Output of a DFT surrogate (not calculations):

Crystal & Space group & Case & Theory & Remark & Result \\
\hline
GaZnAgS3 & Cm & - & ML-DFT-r2SCAN & - & E_f -0.73 eV atom⁻¹ \\
SrN5Se2 & Immm & - & ML-DFT-r2SCAN & - & estimated band gap 0.00 eV \\
junction between In0.375Ga0.625As0.8125Sb0.1875 and InxAl1−xP (x = 0.8125), (001) orientation, at the in-plane lattice constant of InP & - & - & ML-HSE06 + SOC & this method failed a lab check & valence-band offset (In0.375Ga0.625As0.8125Sb0.1875 minus In0.8125Al0.1875P) 0.70 eV \\
K6Li3AlSb4 & P63/mmc & at 300 K & ML-r2SCAN+rVV10 & - & lattice contribution to thermal conductivity in the isotopically pure limit 1.16 W/m-K \\
SeTe & C2 & - & ML-r2SCAN and r2SCAN+rVV10 & - & ε(0) 22.3 \\
NiAl5Ti3Eu3(021) slab & Pnma & - & ML-DFT-r2SCAN & - & work function φ 3.26 eV \\
Ba3WS6 & R-3 & P on S's site, in the growth that favours it most & ML-r2SCAN with HSE06 band edges & further charges may be stable & energy of defect formation with the Fermi level at the gap centre 1.72 eV \\
GaAl3N4 & P-43m & interstitial Al, in the growth that favours it most & ML-r2SCAN with HSE06 band edges & further charges may be stable & energy of defect formation with the Fermi level at the gap centre 6.15 eV \\
Zn(0001) on top of MnP-type NiGe(111) & - & - & ML-r2SCAN+rVV10 & this method failed a lab check & separation work 1.65 J/m2 \\
AuZn on amorphous SiO2 & - & - & ML-DFT-r2SCAN & a learned potential made the glass; this method failed a lab check & effective work function 4.18 eV \\
La3FeSiSn4Pt5 & P4/mmm & - & ML-DFT-r2SCAN & - & E_f -0.90 eV atom⁻¹ \\
Ba2PdGa & P21/m & (10-2) surface & ML-r2SCAN+rVV10 & - & surface energy per unit area 0.52 J/m2 \\
junction between In0.125Al0.875As0.3125P0.6875 and Al0.8125Ga0.1875As0.375Sb0.625, (001) orientation, at the in-plane lattice constant of Al0.4375Ga0.5625As & - & - & ML-HSE06 + SOC & this method failed a lab check & valence-band offset (In0.125Al0.875As0.3125P0.6875 minus Al0.8125Ga0.1875As0.375Sb0.625) -1.21 eV \\
glassy Y12Si25B31C32 (2.765 g/cc) & - & - & ML-r2SCAN+rVV10 & a learned potential made the glass & per-atom formation energy -0.06 eV atom⁻¹ \\
Ba2LiNa6(10-1) slab & C2/m & - & ML-DFT-r2SCAN & - & surface energy per unit area 0.26 J/m2 \\
bcc Mo & - & Co as a dilute alloying solute & ML-DFT-r2SCAN & - & dissolution energy from the elemental solute 0.89 eV \\
KCdP3O9 & Pnma & Cd on K's site & ML-r2SCAN with HSE06 band edges & further charges may be stable & donor level (+1/0) above Ev 4.20 eV \\
BaZn2Au4Cl8F12 & I422 & - & ML-DFT-r2SCAN & without LO-TO splitting & ω_max(Γ) 564 1/cm \\
RbTlCuCl5 & C2/m & - & ML-r2SCAN+U+rVV10 & - & CBM effective mass 0.67 m_0 \\
PaSiS & P4/nmm & (110) surface & an ML model of the study of adsorption in HSE06+D4 (starting from r2SCAN's structures) & - & E_ads(H) from HSE06+D4 -0.41 eV \\
Rb2Al2O(OH)6 & Aea2 & - & ML-DFT-r2SCAN & - & hole effective mass mh* 12.5 m_0 \\
LiBa2AsO4 & P21/c & - & ML-DFT-PBEsol & - & bulk elastic modulus 55 GPa \\
Sn2Sr6Si & P-62m & - & ML-DFT-r2SCAN & - & E_f -0.58 eV atom⁻¹ \\
SnAl2Mn(112) slab & P4/nmm & - & ML-DFT-r2SCAN & - & surface energy per unit area 0.71 J/m2 \\
SnCaVF6 & P-31c & - & ML-r2SCAN+U & without LO-TO splitting & ω_max(Γ) 448 1/cm \\
glassy 77.6CaO·9.3La2O3·13.1TiO2 & - & - & ML-r2SCAN+rVV10 & a learned potential made the glass & modulus of elasticity in tension 74 GPa \\
Ag3Rb3Sb2 & R-3m & - & ML-r2SCAN+rVV10 & - & CBM effective mass 0.34 m_0 \\
AuCu3 contact to c-BN(110) & - & - & ML-r2SCAN with HSE06 band edges & this method failed a lab check & Schottky barrier to the conduction band 2.59 eV \\
CuAu(101) on CaO(001) (rock salt structure) & - & - & ML-r2SCAN+rVV10 with HSE06 band edges & - & Schottky barrier to the conduction band 3.16 eV \\
bilayer AlTeBr & - & - & ML-r2SCAN+rVV10 & this method failed a lab check & work of adhesion (Wad) 0.187 J/m2 \\
ZrGeF6 & P2/c & neutral F vacancy, F-rich & ML-r2SCAN+rVV10 & - & defect formation energy 5.54 eV \\
Tc2ULa2(021) slab & C2/c & - & ML-r2SCAN+rVV10 & - & work function φ 3.04 eV \\